Estimates, from a fitted model

Table. ML-estimated polycrystalline bulk modulus [GPa].
V0.06Ni2.94Sn = 170
PrGa₂Si₂ = 80
ErSbO₄ = 160
Li₂Cu₅Ti₄O₁₄ = 120
CuBi2I3BrO11 = 38
Ni₄Sb₅.₇₃Sn₆.₂₇ = 90
Cr₃NPd₂ = 210
Hf₇B₈Ru₃ = 230
Co(SbSe2)2 = 32
IrPbO₃ = 180
KLu(MnO₃)₂ = 180
cubic HN₀.₉₇Cu₀.₀₃ [Fm3̄m] = 12
rhombohedral SrLa(AlO₃)₂ [R3̄c] = 180
cubic CrCoPd [Fm3̄m] = 170
Mg₂Ga₂Se₅ = 41
Ba₂Mg₂As₃ = 41
SnGe₃Te₃.₉₆Sc₀.₀₄ = 34
rhombohedral LaSe₃P [R3̄] = 45
Sr₂Tl(ZnO₂)₄ = 110
H9As2NO8 = 22
Sr3W2N6 = 120
Lu0.88Nb0.12V2 = 100
SrNbF₇ = 45
SnSb₂ = 44
tetragonal Ga₂S₅ [I4/m] = 27
AsBrO [I-42d] = 15
MnAgO₂ = 120
Pt₀.₉₆Rh₀.₀₄C₂ = 170
HfC3 = 180
RbBi3 = 31
Mg₅FeO₆ = 160
SiH₃Br = 7.6